| Formula | Theory | Remark | Result |
|---|---|---|---|
| a-Ta–As–Te (24 at.% Ta, 19 at.% As and 57 at.% Te) | ML-r2SCAN with HSE06's shift | a learned potential made the glass; this method failed a lab check | predicted Tauc optical gap 1.14 eV |
| barium(110) bonded to molybdenum dioxide ($\bar{1}$01) | ML-r2SCAN+rVV10 | this method failed a lab check | separation work 2.05 J/m2 |